## ScPt contact on c-BN (110)
ML-r2SCAN with HSE06 band edges results
remark: this method failed a lab check
electron barrier: 2.93 eV

## C2H2Cu3F2O3 (P2/c, No. 13)
ML-r2SCAN+rVV10 results
hole mass: 7.2 m_e